| crystal | space group | method | result |
|---|---|---|---|
| C12H8Cl5NO | P-1 | ML-r²SCAN+rVV10 | stiffness coefficient c44 6.5 GPa |
| TeFeCoPt | #47 | ML-DFT-r2SCAN | logarithmic derivative of the magnetic moment with respect to volume 0.53 |